Calculated results with some random noise added

monoclinic HfO2, 1NN complex of Lu on the Hf sublattice with Ta at a site normally held by Hf; approximate HSE06; thermodynamic -1/-2 level above the valence band: 5.27 eV
theta-Al2O3 (space group C2/m), first-neighbour pair formed by F on the O sublattice and the F_O substitutional defect; approximate HSE06; defect-pair binding energy for F_O(+1) + F_O(+1) → F_O–F_O(+2): -0.44 eV
4H-SiC, nearest-neighbor pair of S in place of one C atom and Ge replacing a Si atom; approximate HSE06; binding energy (positive if they attract) (Fermi level at the conduction band's bottom): -0.35 eV
bixbyite In2O3 (space group Ia-3), Si substituting for In beside substitutional N on the O sublattice; approximate HSE06 (remark: the host may rearrange around N_O–Si_In(+2)); (+3/+2) level measured from the valence band maximum: 1.37 eV
ZnO (space group P63mc), 0 state of diffusing Ar interstitials, wurtzite; approximate HSE06; migration barrier (within the (0 0 1) plane): 0.68 eV
bulk hexagonal BN, silicon replacing a boron atom; approximate HSE06; 0/-1 charge-state transition energy above the VBM: 3.86 eV
orthorhombic Si2N2O, B on Si's site next to C on N's site; approximate HSE06 (remark: B_Si–C_N can rearrange into a lower defect); pair binding energy at total charge -1: 0.52 eV
quartz (SiO2) (space group P3221), C at a site normally held by O paired with C substituting for O at nearest-neighbour distance; approximate HSE06; binding energy for E_F pinned at mid-gap: 4.6 eV
C-type Sc2O3, complex of a magnesium atom occupying a scandium site and zirconium at a scandium site; approximate HSE06; 0/-2 level, VBM-referenced: 5.5 eV
bulk 2H-MoS2, Ta on Mo's site next to interstitial H; approximate HSE06; thermodynamic 0/-1 level above the valence band: 1.14 eV
silicon, Ge at a site normally held by Si and an interstitial N atom on neighbouring sites; approximate HSE06; transition level above valence band (0/-1): 1.29 eV
Au (space group Fm-3m), vacancy-assisted Ta on Au sites (with V_Au), fcc; approximate r2SCAN; migration energy (in all three dimensions): 1.46 eV
germanium, complex of gallium on the germanium site and a Li_i interstitial; approximate HSE06; binding energy (positive if they attract) (Ga_Ge(-1) + Li_i(+1) → Ga_Ge–Li_i(0)): 0.59 eV
hexagonal La2O3 (space group P-3m1), interstitial H; approximate HSE06; +1/-1 level, VBM-referenced: 3 eV
alpha-SnO, Ga_Sn-Y_Sn complex; approximate HSE06; binding energy (positive if they attract) (Fermi level at the conduction band's bottom): 0.31 eV
rock-salt MgO, nearest-neighbour pair of Al occupying one Mg site and substitutional Ti on the Mg site; approximate HSE06; binding energy (positive if they attract) (Al_Mg(+1) + Ti_Mg(+2) → Al_Mg–Ti_Mg(+3)): -1.31 eV
antiferrodistortive SrTiO3, nearest-neighbour pair of substitutional Al on the Ti site and one Nb atom in place of a host Ti atom; approximate HSE06 (remark: sensitive to the host's soft mode; the perfect host can distort, which the reference lacks); energy lowering upon pairing, Al_Ti(-1) + Nb_Ti(+1) → Al_Ti–Nb_Ti(0): -0.02 eV
HfZrO4 (space group Pc), W on Hf's site next to Y on Zr's site, an ordered alloy; approximate HSE06; transition level above valence band (0/-1): 3.91 eV
WS2 (space group P63/mmc), Na interstitial in the +1 charge state, bulk 2H; approximate r2SCAN (remark: r2SCAN's barrier changed by -0.16 eV from the smaller supercell to the larger, so it may not be converged in the cell's size); hopping barrier for long-range diffusion (within the (0 0 1) plane): 0.76 eV
zinc-blende GaAs (space group F-43m), Be_Ga substitution next to a hydrogen interstitial; approximate HSE06; neutral binding energy: 1.6 eV
wurtzite AlN, first-neighbour pair formed by Ti at a site normally held by Al and one Zn atom in place of a host Al atom; approximate HSE06; Fermi-level-dependent binding energy at the valence band's top: 0.01 eV
β-Si3N4, carbon in place of one silicon atom paired with substitutional magnesium on the silicon sublattice; approximate HSE06 (remark: some electrons of C_Si–Mg_Si(-4) may be the host's own; C_Si–Mg_Si(-4) may not be converged; C_Si(-4) can rearrange into a lower defect; some electrons of C_Si(-4) may be the host's own; C_Si(-4) may not be converged); binding energy when E_F lies at the conduction band's bottom: -1.77 eV
cubic Y2O3 (space group Ia-3), nearest-neighbour configuration of substitutional F on the O site and a single Ge atom replacing Y; approximate HSE06; binding energy (positive if they attract) (between neutral defects): 2.87 eV
InGaZnO4 (space group P2/m), W in place of one In atom beside Sn at an In site, an ordered alloy; approximate HSE06; +3/+2 thermodynamic level (from VBM): 2.63 eV
wurtzite GaN, B on Ga's site next to Sn on Ga's site; approximate HSE06; association energy for B_Ga(0) + Sn_Ga(+1) → B_Ga–Sn_Ga(+1): 0.13 eV
InP (space group F-43m), vacancy-assisted Y on In sites (with V_In) in charge state -3, zinc-blende; approximate HSE06; migration energy (in all three dimensions): 1.86 eV
monoclinic ZrO2 (space group P21/c), N_O substitutional defect and one Ga atom in place of a host Zr atom side by side; approximate HSE06; binding energy (positive if they attract) (Ga_Zr(-1) + N_O(-1) → Ga_Zr–N_O(-2)): -0.2 eV
cubic BAs (space group F-43m), complex of substitutional silicon on the arsenic sublattice and an arsenic vacancy; approximate HSE06 (remark: Si_As–v_As(0) can rearrange into a lower defect; v_As(0) can rearrange into a lower defect); binding energy in the neutral charge state: 1.73 eV
monoclinic Ga2O3, Zr on Ga's site next to a vacancy of Ga; approximate HSE06 (remark: the host may rearrange around Zr_Ga–v_Ga(+1); Zr_Ga–v_Ga can rearrange into a lower defect); energy of the +1/0 transition above the valence band top: 1.88 eV
CaF2, Sn on Ca moving with a neighbouring V_Ca in the 0 charge state, fluorite-type; approximate HSE06; migration barrier (in all three dimensions): 1.84 eV
rutile TiO2, Ga_Ti-V_O pair; approximate HSE06 (remark: sensitive to the host's soft mode); +1/0 thermodynamic level below the CBM: 0.44 eV